| compound | symmetry | system | functional | formation energy [eV] |
|---|---|---|---|---|
| Ti3PtO8 | P-3m1 | neutral O vacancy, O-rich | ML-r²SCAN | 2.38 |
| MgSiTeO6 | P-31c, #163 | neutral missing O atom (V_O), O-rich | ML-r²SCAN | 3.19 |
| Pd7NbC8 | Fm-3m | neutral Nb vacancy, Nb-rich | ML-r²SCAN | 3.17 |
| Gd2MnInGa5N9 | P21/c | neutral N vacancy, N-rich | ML-r²SCAN | 1.17 |